{"formula": "V2MgCaO4", "sg": "R-3m, #166", "xc": "ML-r²SCAN+rVV10", "low-frequency dielectric constant": 10.5}
{"formula": "Rh2Pt2PdIr4Sn3", "sg": "P4/mmm, #123", "xc": "ML-r2SCAN", "mean linear CTE at 300 K [×10⁻⁶ K⁻¹]": 9.2}
{"formula": "Zn2SiO4", "sg": "Pnma, #62", "case": "aluminum dopant on a zinc site", "xc": "ML-HSE06", "remark": "further charges may be stable", "charge-state transition level (1+/0) referenced to the VBM [eV]": 4.66}
{"formula": "non-crystalline Se65Ga29As6", "xc": "ML-r²SCAN+rVV10", "remark": "a learned potential made the glass", "formation energy per atom (E_form) [eV atom⁻¹]": -0.42}
{"formula": "Cu5Pd5La2", "sg": "Pmmm, #47", "xc": "ML-r2SCAN", "free-carrier plasma frequency [eV]": 3.96}
{"formula": "Sr5Si3/O-terminated diamond (111) metal-semiconductor junction", "xc": "ML-r²SCAN with HSE06 band edges", "remark": "this method failed a lab check", "Schottky barrier to the conduction band [eV]": 3.59}
{"formula": "In2AlCa3B3S12", "sg": "R3m, #160", "case": "at 300 K", "xc": "ML-r2SCAN", "isotopically pure κph [W m⁻¹ K⁻¹]": 1.05}
{"formula": "RhLa6P2S3", "sg": "C2/m, #12", "xc": "ML-HSE06", "predicted energy band gap [eV]": 0.00}
{"formula": "In0.4375Al0.5Ga0.0625P/Si0.3125Ge0.6875 on GaAs(110)", "xc": "ML-HSE06 + spin-orbit coupling", "remark": "this method failed a lab check", "Ev(first layer) - Ev(second layer) [eV]": -1.12}
{"formula": "La2Sb/AlAs (001) metal-semiconductor junction", "xc": "ML-r2SCAN", "specific interfacial energy [J m-2]": -0.75}
{"formula": "CaRb2H4", "sg": "Pnma, #62", "case": "(0 0 1) surface plane", "xc": "ML-r2SCAN", "E_vac − E_VBM [eV]": 4.22}
{"formula": "HfRh/Cd2SeTe (110) metal-semiconductor junction", "xc": "ML-r²SCAN with HSE06 band edges", "remark": "this method failed a lab check", "Schottky barrier to the conduction band [eV]": -0.28}
{"formula": "a-Nb66C14Cr12Ta8", "xc": "ML-r2SCAN", "remark": "a learned potential made the glass", "formation energy per atom (E_form) [eV atom⁻¹]": 0.07}
{"formula": "RhNi2Ba8", "sg": "C2/m, #12", "xc": "ML-r2SCAN", "bulk modulus [GPa]": 10.8}
{"formula": "Ru5In2TiZr4Sr", "sg": "P-1, #2", "xc": "ML-r2SCAN", "bulk modulus [GPa]": 100}
{"formula": "Ag3InN2", "sg": "P63/mmc", "xc": "ML-r²SCAN+rVV10", "E_form [eV atom⁻¹]": 0.26}